Estimates for ideal, clean interfaces

- orthorhombic V6Si5(110)/orthorhombic Mg2SiO4(100) stack: ML-predicted r2SCAN+rVV10 (remark: this method failed a lab check: work of separation) work of separation 0.77 J/m2
- cubic Nb(100)/tetragonal ZrSiO4(110) stack: ML-predicted r2SCAN+rVV10 (remark: this method failed a lab check: work of separation) work of separation 1.66 J/m2